Surrogate-model predictions

formula  symmetry  case  method  remark  result
monoclinic HfO2  P21/c  Br on O's site next to interstitial Cu  surrogate HSE  shallow levels aren't counted  ε(0/2-) − Ev 5.35 eV
4H-SiC  P63mc  I on C's site next to interstitial F  ML-HSE  shallow levels aren't counted  ε(2+/1+) − Ev 2.26 eV
α-aluminium oxide  R-3c  Cd-Y pair (Cd_Al–Y_Al)  ML-estimated HSE  shallow levels aren't counted  ε(1+/0) − Ev 0.59 eV
monoclinic ZrO2  P21/c  W on Zr's site next to interstitial K  ML-predicted HSE  shallow levels aren't counted  ε(1-/2-) − Ev 5.17 eV
tetragonal SrTiO3  I4/mcm  Fe on Sr's site next to Fe on Ti's site  estimated HSE  shallow levels aren't counted  ε(2-/3-) − Ev 3.22 eV
IGZO  P2/m  Ag-Ga pair (Ag_Ga–Ga_Zn), an ordered alloy  ML-predicted HSE  shallow levels aren't counted  ε(2+/1+) − Ev 0.13 eV
diamond-cubic germanium  -  Sr-vacancy pair (Sr_Ge–Va_Ge)  ML-predicted HSE  shallow levels aren't counted  ε(1-/2-) − Ev 0.54 eV
quartz-type germanium oxide  -  Be-Be pair (Be_i–Be_i)  ML-HSE  shallow levels aren't counted  ε(2+/0) − Ev 4.66 eV
diamond cubic silicon  Fd-3m  K-Si pair (K_i–Si_i)  ML-predicted HSE  shallow levels aren't counted  ε(3+/1+) − Ev 0.17 eV
monoclinic gallia  -  Al-F pair (Al_Ga–F_i)  surrogate HSE  shallow levels aren't counted  ε(0/1-) − Ev 1.37 eV
beta-silicon nitride  P63/m  Ga-Sc pair (Ga_N–Sc_Si)  ML-predicted HSE  shallow levels aren't counted  ε(2-/3-) − Ev 5.31 eV
wurtzite beryllia  P63mc  Cl-H pair (Cl_i–H_i)  ML-estimated HSE  shallow levels aren't counted  ε(0/2-) − Ev 6.81 eV
cubic yttrium(III) oxide  -  F-Mg pair (F_O–Mg_Y)  ML-predicted HSE  shallow levels aren't counted  ε(0/2-) − Ev 5.45 eV
rutile stannic oxide  -  defect pair of a vacant Sn site and a vanadium interstitial  ML-HSE  shallow levels aren't counted  ε(0/1-) − Ev 2.2 eV
cubic gallium(III) arsenide  -  Na-vacancy pair (Na_Ga–Va_Ga)  surrogate HSE  shallow levels aren't counted  ε(0/1-) − Ev 0.34 eV
diamond (carbon)  -  Ca-Mg pair (Ca_C–Mg_C)  ML-HSE  shallow levels aren't counted  ε(2+/1+) − Ev 0.27 eV
zinc blende gallium antimonide  -  P-Ga pair (P_Ga–Ga_i)  surrogate HSE  shallow levels aren't counted  ε(3+/1+) − Ev 0.04 eV
A-type lanthanum(III) oxide  -  C-Li pair (C_La–Li_i)  estimated HSE  shallow levels aren't counted  ε(3+/2+) − Ev 0.54 eV
alpha-quartz silicon dioxide  P3221  Fe-Cu pair (Fe_Si–Cu_i)  estimated HSE  shallow levels aren't counted  ε(0/2-) − Ev 6.74 eV
wurtzite AlN  P63mc  La on Al's site next to Lu on Al's site  ML-estimated HSE  shallow levels aren't counted  ε(1+/0) − Ev 0.58 eV
zinc blende cadmium telluride  -  O-Mn pair (O_Te–Mn_i)  ML-HSE  shallow levels aren't counted  ε(2+/1+) − Ev 0.31 eV
wurtzite gallium(III) nitride  P63mc  H-Mn pair (H_i–Mn_i)  estimated HSE  shallow levels aren't counted  ε(2+/1+) − Ev 1.72 eV
zircon-type hafnium orthosilicate  -  Ba-Sc pair (Ba_Si–Sc_Si)  estimated HSE  shallow levels aren't counted  ε(2-/3-) − Ev 3.12 eV
HZO  Pc  N-Cr pair (N_O–Cr_i), an ordered alloy  ML-estimated HSE  shallow levels aren't counted  ε(1+/0) − Ev 3.39 eV
rhombohedral LaAlO3  R-3c  Ga on La's site next to Zn on La's site  ML-estimated HSE  shallow levels aren't counted  ε(0/1-) − Ev 0.64 eV
rock salt magnesia  -  As-N pair (As_Mg–N_i)  ML-HSE  shallow levels aren't counted  ε(1+/0) − Ev 3.14 eV
anatase TiO2  I41/amd  Be on Ti's site next to interstitial Co  ML-estimated HSE  shallow levels aren't counted  ε(3+/1+) − Ev 1 eV
Si2N2O  Cmc21  C on N's site next to Ti on Si's site  ML-estimated HSE  shallow levels aren't counted  ε(1-/2-) − Ev 5.68 eV
cubic scandium(III) oxide  -  Re-S pair (Re_Sc–S_O)  ML-predicted HSE  shallow levels aren't counted  ε(7+/6+) − Ev 0.61 eV
calcium fluoride  Fm-3m  C-Na pair (C_F–Na_Ca)  ML-HSE  shallow levels aren't counted  ε(2-/3-) − Ev 7.28 eV
wurtzite zinc(II) oxide  -  Mo-Si pair (Mo_Zn–Si_Zn)  estimated HSE  shallow levels aren't counted  ε(3+/2+) − Ev 1.93 eV
boron nitride  F-43m  In-Ni pair (In_B–Ni_i)  ML-HSE  shallow levels aren't counted  ε(0/1-) − Ev 5.12 eV